formula  symmetry  case  functional  remark  result
Tl-doped Cu at 700 K  -  -  ML-r2SCAN meta-GGA  -  grain boundary segregation free energy -0.73 eV
Cu (copper)  -  Bi at infinite dilution  ML-r2SCAN meta-GGA  -  heat of solution ΔH_sol from the pure element 1.93 eV
amorphous Hf57N35Ta8 oxide  -  -  ML-r²SCAN+rVV10  a learned potential made the glass  density 7.41 g/cm3
Au (111)/rock salt-type ZrC (001) stack  -  -  ML-r²SCAN+rVV10  this method failed a lab check  interfacial cleavage energy 2.03 J/m2
Sc₅₇O₃₇B₆ glass  -  -  ML-r2SCAN meta-GGA  a learned potential made the glass  density 3.46 g/cm3
monolayer ZrS₂/Ta (111) interface  -  -  ML-r²SCAN+rVV10 with HSE06 band edges  this method failed a lab check  n-type barrier height 0.61 eV
WCaON₂  P1, no. 1  Ca antisite on the W site (Ca_W)  ML-HSE06 hybrid DFT  further charges may be stable  acceptor ionization energy (0/-) 0.55 eV
interface of Sr₀.₅Pb₀.₅TiO₃ with CaZr₀.₅Ge₀.₅O₃, (001) orientation, at the in-plane lattice constant of CaHfO₃  -  -  an ML model of a dielectric-dependent hybrid + SOC  this method failed a lab check  conduction-band offset (CaZr₀.₅Ge₀.₅O₃ minus Sr₀.₅Pb₀.₅TiO₃) 2.29 eV
Al₄Ca₃Si₄  Immm, no. 71  -  ML-r2SCAN meta-GGA  -  bulk elastic modulus 65 GPa
P4/nmm BaHN(101) on P63/mmc WSe2(0001)  -  -  ML-r²SCAN+rVV10  this method failed a lab check  work of separation (WoS) 0.41 J/m2
B₂₀H₁₇NO  P1̄, no. 2  -  ML-r²SCAN+rVV10  -  hole mass 13.5 m_e
perovskite ScEuO₃  -  -  ML-r2SCAN meta-GGA  without LO-TO splitting  ω_max(Γ) 652 1/cm